Task: estimate the ML-HSE06+SOC result for the Al$_{0.1875}$In$_{0.8125}$P/ZnSe interface grown on GaAs(001) (remark: this method failed a lab check).
Answer: valence band lineup (In$_{0.8125}$Al$_{0.1875}$P measured from ZnSe) 0.43 eV

Task: estimate the ML-r²SCAN+rVV10 with HSE06 band edges result for Rh(111) on CuAlO2(01−12) (delafossite structure).
Answer: Schottky barrier Φ$_n$ 1.99 eV

Q: What does ML-DFT-r2SCAN give for Lu$_2$GaPO$_6$ in I4/m?
A: The estimated E$_g$ is 2.68 eV.

Q: What does ML-DFT-HSE06 give for AcGa2Ag3Bi2F16 in P-6?
A: The estimated E$_g$ is 4.30 eV.